Learned estimates of DFT results (not simulated directly):

1. WVNaO$_{6}$ (Cc, monoclinic): ML-r²SCAN+rVV10 (remark: without LO-TO splitting) highest phonon wavenumber at q = 0 (without LO–TO splitting) 996 cm⁻¹
2. tungsten (110)/rutile-type germanium dioxide (101): ML-r²SCAN+rVV10 (remark: this method failed a lab check) work of separation W$_{sep}$ 3.1 J/m^2
3. CuIr$_{2}$Ge (Fm$\bar{3}$m, cubic): ML-r2SCAN predicted band gap 0.0 eV
4. 1L-WS$_{2}$ on an antimony (0001) electrode: ML-r²SCAN+rVV10 with HSE06 band edges (remark: this method failed a lab check) barrier height Φ$_{Bn}$ 0.4 eV
5. osmium monosilicide (100)/manganese(II) fluoride (110): ML-r²SCAN+rVV10 (remark: this method failed a lab check) work of separation W$_{sep}$ 1.0 J/m^2
6. β-Al$_{0.25}$Ga$_{1.75}$O$_{3}$/β-In$_{0.5}$Ga$_{1.5}$O$_{3}$ heterostructure (substrate: β-AlIn$_{0.5}$Ga$_{0.5}$O$_{3}$($\bar{2}$01)): an ML model of a dielectric-dependent hybrid with spin–orbit coupling (remark: this method failed a lab check) conduction band lineup (β-In$_{0.5}$Ga$_{1.5}$O$_{3}$ measured from β-Al$_{0.25}$Ga$_{1.75}$O$_{3}$) -0.2 eV
7. chromium disilicide (10$\bar{1}$0)/aluminum arsenide (110) heterojunction: ML-r²SCAN+rVV10 with HSE06 band edges valence band lineup (CrSi$_{2}$ measured from AlAs) 0.7 eV
8. Co$_{2}$FeAl (100)/palladium diarsenide (111): ML-r²SCAN+rVV10 (remark: this method failed a lab check) work of separation W$_{sep}$ 3.5 J/m^2
9. (102)-oriented tetragonal IrTi surface: ML-PBEsol electron work function 4.3 eV
10. amorphous Nb26Te51S23: ML-r²SCAN+rVV10 (remark: a learned potential made the glass) elastic modulus 29 GPa
11. IrPTe (Pbca, orthorhombic), Se$_{P}$: ML-r²SCAN with HSE06 band edges (remark: further charges may be stable) E(0/1-) - E$_{VBM}$ 1.5 eV
12. C$_{15}$H$_{12}$N$_{2}$O (P$\bar{1}$, triclinic), V$_{C}$, in the growth that favours it most: ML-r²SCAN with HSE06 band edges (remark: further charges may be stable) defect formation energy at mid-gap 0.4 eV
13. BiKRb$_{2}$F$_{6}$ (Fm$\bar{3}$m, cubic): ML-HSE06 predicted band gap 6.0 eV
14. tetragonal hafnium oxide (001)/cadmium telluride (100) heterojunction: ML-r²SCAN+rVV10 with HSE06 band edges valence band lineup (HfO$_{2}$ measured from CdTe) -3.8 eV
15. Cd$_{0.25}$Zn$_{0.75}$O/Al$_{0.25}$Ga$_{0.75}$N heterostructure (substrate: ZnO(0001)): ML-HSE06 with spin–orbit coupling (remark: this method failed a lab check) conduction band lineup (Al$_{0.25}$Ga$_{0.75}$N measured from Cd$_{0.25}$Zn$_{0.75}$O) 1.1 eV
16. amorphous GaScAlO$_{x}$N$_{y}$ (Ga:Sc:Al = 74:18:8, O:N = 83:17): ML-r2SCAN (remark: a learned potential made the glass) predicted band gap including tail states 2.8 eV